Q: What does ML-r2SCAN+rVV10 give for monoclinic BIrO<sub>3</sub> in Cc?
A: The average electron effective mass is 2.03 m0.

Task: estimate the ML-DFT (r2SCAN) result for Ba2GdTaO6 in P21/c.
Answer: average electron effective mass 0.72 m0

Q: What does ML-r2SCAN+rVV10 give for monoclinic Bi<sub>2</sub>Na<sub>2</sub>PS<sub>6</sub> in C2/m?
A: The average electron effective mass is 0.64 m0.

Task: estimate the ML-r2SCAN+rVV10 result for C14H15N3OS in P21.
Answer: average electron effective mass 6.3 m0

Task: estimate the ML-DFT (r2SCAN) result for orthorhombic FeO<sub>8</sub>Sc<sub>2</sub>Sr in Cmmm.
Answer: average electron effective mass 2.8 m0

Task: estimate the ML-DFT (r2SCAN) result for monoclinic Na<sub>3</sub>AsSO<sub>3</sub>·7H<sub>2</sub>O in P2<sub>1</sub>.
Answer: average electron effective mass 0.57 m0

Q: What does ML-DFT (r2SCAN) give for Ca3MgCr4O16 in C2/m?
A: The average electron effective mass is 3.4 m0.

Task: estimate the ML-DFT (r2SCAN) result for rhombohedral F<sub>2</sub>Nd<sub>2</sub>OSe in R-3m.
Answer: average electron effective mass 1.12 m0

Q: What does ML-r2SCAN, without spin-orbit coupling, over all directions give for monoclinic AgAsS<sub>2</sub> in P2<sub>1</sub>/c?
A: The average electron effective mass is 0.71 m0.

Task: estimate the ML-DFT (r2SCAN) result for monoclinic Ga<sub>2</sub>O<sub>5</sub>SSeTi<sub>2</sub> in C2/c.
Answer: average electron effective mass 1.17 m0

Q: What does ML-DFT (r2SCAN) give for CsRbAuSb in P21/m?
A: The average electron effective mass is 0.38 m0.

Task: estimate the ML-DFT (r2SCAN) result for rhombohedral BaK<sub>2</sub>O<sub>8</sub>S<sub>2</sub> in R-3m.
Answer: average electron effective mass 0.58 m0

Q: What does ML-r2SCAN+rVV10 give for CoGeSe2 in Pmc21?
A: The average electron effective mass is 1.30 m0.

Q: What does ML-r2SCAN+rVV10 give for orthorhombic CuInTe<sub>4</sub>Y<sub>2</sub> in Cmcm?
A: The average electron effective mass is 0.51 m0.

Q: What does ML-HSE06 with spin-orbit coupling where it matters, over all directions give for hexagonal Al<sub>7</sub>Ga<sub>2</sub>P<sub>9</sub> in P6<sub>3</sub>cm (carriers: electrons)?
A: The average electron effective mass is 0.42 m0.

Q: What does ML-r2SCAN+rVV10 give for cubic Cl<sub>6</sub>Na<sub>2</sub>Ru in Fm-3m?
A: The average electron effective mass is 5.2 m0.